Estimates for ideal, clean interfaces

* tetragonal barium trisulfide (100)/orthorhombic SrCaGe (001) stack: estimated r²SCAN+rVV10 work of separation 1.94 J/m²
* hexagonal molybdenum phosphide (0001)/cubic Ca3SnO (110) stack: estimated r²SCAN+rVV10 (remark: this method failed a lab check: work of separation) work of separation 1.73 J/m²
* interface between nickel monoaluminide (110) and fluorite-structured calcium fluoride (110): estimated r²SCAN+rVV10 (remark: this method failed a lab check: a work of adhesion's change between two substrates) work of separation 0.69 J/m²
* P-3m1 MgI2(0001) on P63/mmc Li3P(10-10): estimated r²SCAN+rVV10 work of separation 0.17 J/m²
* cubic ruthenium aluminide (111)/tetragonal diiron boride (001) stack: estimated r²SCAN+rVV10 work of separation 4.61 J/m²
* Pm-3m Pd3Sn(111) on P63/mmc Ti(0001): estimated r²SCAN+rVV10 work of separation 4.53 J/m²
* hexagonal Ti2AlC (0001)/hexagonal molybdenum phosphide (10-10) stack: estimated r²SCAN+rVV10 work of separation 4.7 J/m²
* monoclinic PrCuS2 (001)/rhombohedral AgScO2 (11-20) stack: estimated r²SCAN+rVV10 work of separation 0.84 J/m²